# Neural-network predictions for known or invented materials (not first-principles results)

an ML model of a dielectric-dependent hybrid+SOC run on PbGe0.25Hf0.75O3/PbTi0.5Zr0.5O3 heterostructure on a (001) CaTiO3 substrate (remark: this method failed a lab check) finished: VBO (PbHf0.75Ge0.25O3 relative to PbZr0.5Ti0.5O3) = -0.17 eV
ML-r2SCAN run on hexagonal Ti2V3PO14 (space group P63, #173) finished: heat of formation = -2.70 eV per atom
ML-r2SCAN+rVV10 run on hexagonal TlAs4O6Br (space group P6/mmm, #191) finished: conduction-band effective mass = 0.65 m_0
ML-r2SCAN run on monoclinic GeSi2N4 (space group Pm, #6), (001)-oriented surface finished: IP = 6.37 eV
ML-r2SCAN+rVV10 run on Ba2MgBi2 (space group Ibam) finished: hole effective mass = 0.38 m_0
ML-r2SCAN run on tetragonal MgPt3 (space group I4/mmm, #139) finished: room-temperature resistivity = 24.0 uOhm cm
ML-r2SCAN+rVV10 run on 52TeO2–24GeO2–14TiO2–10SrO glass (mol%) (remark: a learned potential made the glass) finished: Young's modulus of elasticity = 52.8 GPa
ML-r2SCAN run on hexagonal Ba2Mg15In2 (space group P63/m, #176) finished: estimated bandgap = 0.00 eV
an ML model of the study of adsorption in HSE06 (starting from r2SCAN+U's structures) run on orthorhombic Ba2Pd5Cu5 (space group Pmmm, #47), (111)-oriented surface finished: energy of adsorption of CO from the Heyd–Scuseria–Ernzerhof (HSE06) functional = -1.78 eV
ML-r2SCAN run on tetragonal TaMn3Te12 (space group P4/mmm, #123), (114)-oriented surface finished: specific surface energy = 0.17 J m⁻²
ML-r2SCAN run on orthorhombic BiAg5S4 (space group Pmmn, #59) finished: estimated bandgap = 0.60 eV
ML-r2SCAN run on a-Al2O3 covered by NbSc (remark: a learned potential made the glass; this method failed a lab check) finished: gate electrode EWF = 3.49 eV
ML-r2SCAN+rVV10 run on monoclinic Sc4SbPSe2 (space group P2/m, #10), (210)-oriented surface finished: specific surface energy = 0.74 J m⁻²
ML-HSE06 run on CdIn2SnSb4 (space group P2221) finished: estimated bandgap = 0.25 eV
ML-r2SCAN+rVV10 with HSE06 band edges run on PbHg7Zn8S16 (space group P1), F on S's site (remark: further charges may be stable) finished: trap level E_t − E_v (0/1+) = 1.29 eV
ML-HSE06 run on Na4SrGe4TeSe8 (space group P21/c), (001) surface, from the bulk band edges finished: IP = 5.33 eV
ML-r2SCAN+rVV10 run on bilayer AgNH3I (remark: this method failed a lab check) finished: energy per unit area required to separate the layers = 0.303 J m⁻²
ML-r2SCAN run on NiAl/3C-SiC(100) Schottky contact finished: interfacial energy γ = 2.05 J m⁻²
ML-r2SCAN+U run on orthorhombic PtRuO4 (space group Cmcm, #63) finished: bulk modulus B_0 = 165 GPa
ML-r2SCAN run on orthorhombic Hf5Zr5Zn5Si2Pd3 (space group Imm2, #44) finished: bulk modulus B_0 = 133 GPa
ML-r2SCAN+rVV10 run on orthorhombic YInN2 (space group Pna21, #33) finished: bulk modulus B_0 = 124 GPa
ML-r2SCAN run on orthorhombic Ca2Sc3Ti4Ge4Os4 (space group Pmmm, #47) finished: ω_p = 2.38 eV
ML-r2SCAN+rVV10 run on rhombohedral YSr2As (space group R3m, #160) finished: rigidity modulus = 10.6 GPa
ML-r2SCAN run on PdRhTeO6 (space group P-31c) finished: estimated bandgap = 0.00 eV